Estimates, from a fitted model

Columns: ML-estimated energy gap [eV]; ML-estimated highest zone-center phonon frequency [wavenumbers]; ML-estimated volume per atom [Å³]
NaGd0.5La1.5TaO6: 4.61 768 13.9
Zn1.97Fe0.03TeBr2O3: 3.85 704 21
RbSiAsO5: 5.33 1101 14.2
BaSiAg2S4: 2.40 519 23
Sn0.08C2.92N4: 3.86 2582 15.0
SrLaClO2: 5.19 516 20
Er2NiO4: 3.26 696 11.9
Cs2.7Tl0.3Sb2I9: 1.95 166 46
Ga0.99Hg0.01Sb0.99Se0.01: 0.66 228 29
Ca3Zr9Al3N17: 2.70 786 12.2
Cu0.1Ag1.9Se: 0.48 214 20
Sb1.04Ta0.96PbO6: 3.37 801 14.2
Ba2CuNa2(SeO)2: 2.00 510 22
Na0.5GePb1.75S3.6Se0.4: 1.92 411 25
rhombohedral BiZnPS (R3m): 0.82 389 22
Rb2Sr3Gd3Cl17: 5.71 251 28
monoclinic SrMg2Ge2O7 (C2/c): 5.24 873 13.4
Mo0.9W0.1S2: 1.94 471 17.7
LiCdAsS4: 2.69 434 23
NaHoBe2Te4: 1.67 389 26
Na3Ca3Al0.9Ga0.1P4: 2.03 393 23
CsPbI0.44Br2.56: 2.29 133 40
Fd-3m Mg(TlS2)2: 1.75 383 24
SiSn0.05Ge0.95S4: 3.40 543 23
Sb2Te2.92Se0.08: 0.29 165 32
Cs3Nb9S4O32: 3.35 1107 15.5
MgS3Cl11: 3.35 563 27
EuPrMo2O9: 3.08 910 14.5
Rb2Na4S3: 3.11 225 26
Li0.9Tl1.1SnS3: 2.04 412 24
P1.96As0.04H14C5O2: 5.78 3123 9.7
NaTa3(LaO3)4: 2.84 777 13.4